Surrogate-model predictions for materials that may not exist:

According to ML-r²SCAN+rVV10, Ga7AlAs8 (F-43m) has a mean lattice thermal conductivity with one isotope of each element at 300 K by the Boltzmann equation in r2SCAN of 37 W/(m K). According to ML-r²SCAN+U, Rb₂BaFeCrO₈ (R3m) (at a temperature of 300 K) has an isotopically pure lattice thermal conductivity of 0.90 W/(m K). At the ML-r²SCAN+rVV10 level, barium fluoride iodide (P4/nmm) (at a temperature of 300 K) shows an isotopically pure lattice thermal conductivity of 2.21 W/(m K). At the ML-r2SCAN level, KAlIn₂Te₆P₂ (R3m) (at a temperature of 300 K) shows an isotopically pure lattice thermal conductivity of 0.65 W/(m K). According to ML-r²SCAN+rVV10, AgAl₅Se₄S₄ (P4̄2m) (at a temperature of 300 K) has an isotopically pure lattice thermal conductivity of 2.96 W/(m K). According to ML-r²SCAN+rVV10, Mn₂Sc₂S₅ (C2/m) (at a temperature of 300 K) has an isotopically pure lattice thermal conductivity of 2.80 W/(m K). At the ML-r²SCAN+rVV10 level, AgIn₃P₂S₂ (P4̄m2) (at a temperature of 300 K) shows an isotopically pure lattice thermal conductivity of 1.71 W/(m K). According to ML-r2SCAN, ZnGa4Sb4S (R3m) has a mean lattice thermal conductivity with one isotope of each element at 300 K by the Boltzmann equation in r2SCAN of 12.5 W/(m K). At the ML-r²SCAN+rVV10 level, Y2ZnAs2Se (Pnma) shows a mean lattice thermal conductivity with one isotope of each element at 300 K by the Boltzmann equation in r2SCAN of 3.4 W/(m K). At the ML-r²SCAN+U level, Mg₃CrO₄ (P2/c) (at a temperature of 300 K) shows an isotopically pure lattice thermal conductivity of 17.3 W/(m K). At the ML-r²SCAN+U level, Rb₂NaTlF₆ (Fm3̄m) (at a temperature of 300 K) shows an isotopically pure lattice thermal conductivity of 0.95 W/(m K). According to ML-r²SCAN+U, SnCo3O6 (C2/m) (at 300 K) has an isotopically pure lattice thermal conductivity of 32.3 W/(m K). At the ML-r2SCAN level, ZnPdF6 (R-3) shows a mean lattice thermal conductivity with one isotope of each element at 300 K by the Boltzmann equation in r2SCAN of 7.5 W/(m K). According to ML-r²SCAN+U, Sr7Cu16CdO24 (P2/m) (at 300 K) has an isotopically pure lattice thermal conductivity of 3.6 W/(m K). At the ML-r²SCAN+rVV10 level, KCaCl3 (Pnma) (at 300 K) shows an isotopically pure lattice thermal conductivity of 0.77 W/(m K). At the ML-r²SCAN+rVV10 level, Rb2SiGe2I8 (P212121) (at 300 K) shows an isotopically pure lattice thermal conductivity of 0.240 W/(m K).